Rough figures, taken from calculations and perturbed at random

| formula | space group | case | method | remark | result |
|---|---|---|---|---|---|
| SiC | F-43m | interstitially diffusing Zr in the +4 charge state, 3C | approximate r2SCAN | In r2SCAN a form with the displaced host atom further from the guest, or the host further rearranged, lies up to 0.5 eV below the lowest compact form | hopping barrier for long-range diffusion (in all three dimensions) 2.76 eV |
| BN | P63/mmc | Mo_i [+2], hexagonal, unpaired electrons: 2 | approximate r2SCAN | - | migration barrier (within the (0 0 1) plane) 1.8 eV |